Machine-learning estimates, not calculations

Calculations on Ni on Hf's site next to interstitial N in HfO2 (space group Pca21) with surrogate HSE06 (remark: shallow levels aren't counted) yield a charge-state transition level (−3/−4) under the CBM of 0.91 eV.

Calculations on Se on O's site next to interstitial Ni in HfSiO4 (space group I41/amd) with surrogate HSE06 yield an E<sub>b</sub> (positive = bound) for Se<sub>O</sub>[+2] + Ni<sub>i</sub>[+2] -> (Se<sub>O</sub>–Ni<sub>i</sub>)[+4] of -0.72 eV.

With ML-HSE06, we obtain for a Sr atom occupying an Y lattice site neighboring interstitial O in C-type Y<sub>2</sub>O<sub>3</sub> an E<sub>b</sub> (positive = bound) for Sr<sub>Y</sub>[−1] + O<sub>i</sub>[+1] -> (Sr<sub>Y</sub>–O<sub>i</sub>)[0] of 0.64 eV.

With surrogate HSE06, we obtain for a Ga atom occupying an In lattice site neighboring Cl at an interstitial site in InP an E<sub>b</sub> (positive = bound) for neutral defects of 0.25 eV.

With ML-estimated HSE06, we obtain for a Mg atom occupying a Si lattice site neighboring a S atom occupying a Si lattice site in 4H-SiC an E<sub>b</sub> (positive = bound) for Fermi level at the valence band maximum of 0.37 eV.

Calculations on a Nb atom occupying a Ge lattice site neighboring H at an interstitial site in argutite (GeO<sub>2</sub>) with ML-estimated HSE06 yield an E<sub>b</sub> (positive = bound) for Fermi level at the valence band maximum of -0.28 eV.

Calculations on Se migration by the interstitial mechanism in Si3N4 (space group P63/m) (β-phase, charge +1) with ML-estimated r2SCAN yield a migration barrier of 0.31 eV.

Calculations on a Sc atom occupying a Hf lattice site neighboring a Ti atom occupying a Zr lattice site in ordered Hf<sub>0.5</sub>Zr<sub>0.5</sub>O<sub>2</sub> (space group Pc) (alloy in an ordered configuration) with ML-estimated HSE06 (remark: shallow levels aren't counted) yield a charge-state transition level (+1/0) referenced to the VBM of 0.62 eV.